At the ML-r²SCAN level, MgBa₇O₈ (Cm) shows an average linear thermal expansion coefficient at room temperature of 14 10⁻⁶/K. According to ML-r²SCAN, TiRh₃Ga₃ (010) (Cmcm) has a vacuum work function of 4.4 eV. At the ML-r²SCAN+rVV10 with HSE06 band edges level, the Y(0001)/ML PtSe₂ junction (remark: this method failed a lab check) shows an n-SBH of 1.2 eV. According to an ML model of the study of a defect (r²SCAN, against HSE06's band edges), silicon at the phosphorus position in ordered In₀.₅Ga₀.₅P (P4̄m2) (remark: further charges may be stable) has an E_form (mid-gap Fermi level, growth conditions favoring the defect) of 0.8 eV. According to ML-r²SCAN, Na₁₅Be₄Ga₇Sn₄O₃₀ (P1) has a modulus of rigidity of 43 GPa. At the ML-r²SCAN level, Sr₄La₂MgAl (P4mm) shows an ω_p of 1.9 eV. At the ML-HSE06 + spin-orbit coupling level, the InₓGa₁₋ₓN (x = 0.375)/MgₓZn₁₋ₓO (x = 0.125) interface, pseudomorphic on ZnO(101̄0) (remark: this method failed a lab check) shows a valence band offset (In₀.₃₇₅Ga₀.₆₂₅N relative to Mg₀.₁₂₅Zn₀.₈₇₅O) of 0.3 eV. At the ML-r²SCAN+rVV10 with HSE06 band edges level, the monoclinic LuNbO₄(010)/hexagonal PbI₂(0001) heterojunction shows a valence band offset (LuNbO₄ relative to PbI₂) of -2.0 eV. According to ML-HSE06, F on S's site in HfSeS (P-3m1) (remark: further charges may be stable) has a transition level ε(+/0) measured from the VBM of 1.4 eV. According to ML-HSE06, indium oxychloride (Pmmn) has an electronic part of the relative permittivity (ε_el) of 3.3. According to ML-r²SCAN, a pair of In_Pt and Pt_In antisite defects in Sm₁₁Pt₄In₉ (Cmmm) (charge: 0) has an antisite pair formation energy (nearby sites) of 1.2 eV. At the ML-r²SCAN level, a film of crystalline W₃Al on amorphous HfO₂ (remark: a learned potential made the glass) shows a work of adhesion W_ad for rigid separation of 3.0 J m-2.